Surrogate-model predictions for real and hypothetical materials (not first-principles results).

compound & space group & system & functional & result \\
\hline
CeGa2 & Cmmm & (010) surface & ML-r2SCAN & ΔE_ads(OH) at the r²SCAN level -1.55 eV \\
Pd5AuCr3 & P63/mcm & (11-22) surface & an ML model of the study of adsorption in HSE06 (starting from r2SCAN's structures) & ΔE_ads(CO) at the HSE06 level -1.60 eV \\